# A fitted model's guesses

When LiMoF4 in P21/c is calculated with ML-r2SCAN+U (remark: without LO-TO splitting), the highest-frequency Γ mode without LO–TO splitting is 592 cm-1.
When monoclinic Sc₄Se₅S in C2/m is calculated with ML-r2SCAN (remark: without LO-TO splitting), the highest-frequency Γ mode without LO–TO splitting is 309 cm-1.
We ran ML-r2SCAN on WCo3Al2 in P4/mmm (remark: without LO-TO splitting) and found that its highest-frequency Γ mode without LO–TO splitting is 402 cm-1.
When monoclinic La₂Tl₆Co₅Ge₁₂O₃₆ in C2/c is calculated with ML-r2SCAN+U (remark: without LO-TO splitting), the highest-frequency Γ mode without LO–TO splitting is 899 cm-1.
We ran ML-r2SCAN on monoclinic Cs₁₈Al₂Tl₃Ga₄Sb₁₅ in Cc (remark: without LO-TO splitting) and found that its highest-frequency Γ mode without LO–TO splitting is 311 cm-1.
We ran ML-r2SCAN+rVV10 on rhombohedral Th₃TeS₈ in R3̄m (remark: without LO-TO splitting) and found that its highest-frequency Γ mode without LO–TO splitting is 326 cm-1.
We ran ML-r2SCAN on tetragonal Sn₇Hg₇Mo₃W₃ in I4̄m2 (remark: without LO-TO splitting) and found that its highest-frequency Γ mode without LO–TO splitting is 265 cm-1.
We ran ML-r2SCAN+U on trigonal ZnMnTeO₆ in P312 (remark: without LO-TO splitting) and found that its highest-frequency Γ mode without LO–TO splitting is 714 cm-1.
We ran ML-r2SCAN+rVV10 on Sr3SnTe4 in Pmm2 (remark: without LO-TO splitting) and found that its highest-frequency Γ mode without LO–TO splitting is 139 cm-1.
We ran ML-r2SCAN on tetragonal ScCu₄Ti₈ in I4/mmm (remark: without LO-TO splitting) and found that its highest-frequency Γ mode without LO–TO splitting is 308 cm-1.
We ran ML-r2SCAN+U on rhombohedral Bi₂CrRhO₆ in R3 (remark: without LO-TO splitting) and found that its highest-frequency Γ mode without LO–TO splitting is 638 cm-1.
We ran ML-r2SCAN on monoclinic CuCrHfS₄ in P2 (remark: without LO-TO splitting) and found that its highest-frequency Γ mode without LO–TO splitting is 384 cm-1.
When monoclinic C₁₀H₁₄ClN₃O₂ in Cc is calculated with ML-r2SCAN (remark: without LO-TO splitting), the highest-frequency Γ mode without LO–TO splitting is 3295 cm-1.
When tetragonal Rb₂CoF₄ in I4/mmm is calculated with ML-r2SCAN+U (remark: without LO-TO splitting), the highest-frequency Γ mode without LO–TO splitting is 395 cm-1.
When MnAs2O6 in C2/m is calculated with ML-r2SCAN+U (remark: without LO-TO splitting), the highest-frequency Γ mode without LO–TO splitting is 746 cm-1.
We ran ML-r2SCAN on trigonal ScGa₅(BO₃)₆ in P3̄ (remark: without LO-TO splitting) and found that its highest-frequency Γ mode without LO–TO splitting is 1328 cm-1.
When Sr3GaN3 in P4/mmm is calculated with ML-r2SCAN (remark: without LO-TO splitting), the highest-frequency Γ mode without LO–TO splitting is 687 cm-1.
We ran ML-r2SCAN on cubic LuOF in F4̄3m (remark: without LO-TO splitting) and found that its highest-frequency Γ mode without LO–TO splitting is 456 cm-1.
When monoclinic La₂MgIrO₆ in P2₁/c is calculated with ML-r2SCAN (remark: without LO-TO splitting), the highest-frequency Γ mode without LO–TO splitting is 680 cm-1.
When SrGa₂Si₂O₈ feldspar is calculated with ML-r2SCAN (remark: without LO-TO splitting), the highest-frequency Γ mode without LO–TO splitting is 1088 cm-1.
We ran ML-r2SCAN on orthorhombic LuAl in Cmcm (remark: without LO-TO splitting) and found that its highest-frequency Γ mode without LO–TO splitting is 358 cm-1.
When Rb2SrBeH6 in P3 is calculated with ML-r2SCAN (remark: without LO-TO splitting), the highest-frequency Γ mode without LO–TO splitting is 1634 cm-1.
We ran ML-r2SCAN on AcPdSbO6 in P312 (remark: without LO-TO splitting) and found that its highest-frequency Γ mode without LO–TO splitting is 660 cm-1.
We ran ML-r2SCAN on orthorhombic NaPO₃ in Fmm2 (remark: without LO-TO splitting) and found that its highest-frequency Γ mode without LO–TO splitting is 1268 cm-1.
When orthorhombic RbTmGeS₃ in Cmcm is calculated with ML-r2SCAN+rVV10 (remark: without LO-TO splitting), the highest-frequency Γ mode without LO–TO splitting is 349 cm-1.
When orthorhombic SrY₄Bi₁₀Pb₄O₂₇ in Pmmn is calculated with ML-r2SCAN+U (remark: without LO-TO splitting), the highest-frequency Γ mode without LO–TO splitting is 661 cm-1.
When Mg2Ge3O8 in R-3m is calculated with ML-HSE06 (remark: without LO-TO splitting), the highest-frequency Γ mode without LO–TO splitting is 747 cm-1.
When cubic SrGa₃Ru₄O₁₂ in Im3̄ is calculated with ML-r2SCAN+U (remark: without LO-TO splitting), the highest-frequency Γ mode without LO–TO splitting is 658 cm-1.
When tetragonal K₂TlVSe₄ in I4̄2m is calculated with ML-r2SCAN+rVV10 (remark: without LO-TO splitting), the highest-frequency Γ mode without LO–TO splitting is 369 cm-1.
When tetragonal NbV₁₂GeO₁₉ in I4̄ is calculated with ML-r2SCAN+U (remark: without LO-TO splitting), the highest-frequency Γ mode without LO–TO splitting is 650 cm-1.
We ran ML-r2SCAN+rVV10 on tetragonal Sr₅Sb₂O₂ in P4/mmm (remark: without LO-TO splitting) and found that its highest-frequency Γ mode without LO–TO splitting is 382 cm-1.
We ran ML-r2SCAN on triclinic Na₂Te₂O₅ in P1̄ (remark: without LO-TO splitting) and found that its highest-frequency Γ mode without LO–TO splitting is 781 cm-1.